Predictions of a model fitted to DFT for known or invented materials (not calculations)

ML-HSE06 hybrid DFT run on YBeRbTe3 in Cmcm finished: estimated minimum direct energy gap = 2.03 eV
ML-r2SCAN+rVV10 run on ZnRbTlI4 in P21/m finished: estimated minimum direct energy gap = 3.49 eV
ML-HSE06 hybrid DFT run on AlZn2AgS4 in I-4 finished: estimated minimum direct energy gap = 3.15 eV
ML-HSE06 hybrid DFT run on K3ZnCl5 in I4/mcm finished: estimated minimum direct energy gap = 5.85 eV
ML-r2SCAN meta-GGA run on Na2HfO3 (sodium hafnate) in Pmma finished: estimated minimum direct energy gap = 4.42 eV
ML-HSE06 hybrid DFT run on Mg2Br2O7 in P-1 finished: estimated minimum direct energy gap = 5.69 eV
ML-HSE06 hybrid DFT run on Tl2RuF6 in C2/m finished: estimated minimum direct energy gap = 2.40 eV
ML-HSE06 hybrid DFT run on IrCu2H7 in C2/c finished: estimated minimum direct energy gap = 3.05 eV
ML-HSE06+D3 run on YSc3Al16P20 in P-1 finished: estimated minimum direct energy gap = 1.79 eV
ML-r2SCAN meta-GGA run on As7SbO20 in P1 finished: estimated minimum direct energy gap = 2.07 eV
ML-HSE06 hybrid DFT run on Sr2Tl2TeSe6 in Cc finished: estimated minimum direct energy gap = 1.48 eV
ML-HSE06 hybrid DFT run on GaInBa2S5 in Cmc21 finished: estimated minimum direct energy gap = 2.68 eV